According to ML-r2SCAN+rVV10, MgAlIrS4 (space group Imma) has a universal anisotropy index of 0.84.

At the ML-r2SCAN level, Ca2Pd4InGe3 (space group P-4m2, #115) shows an interband ε2 (3 eV) of 4.72.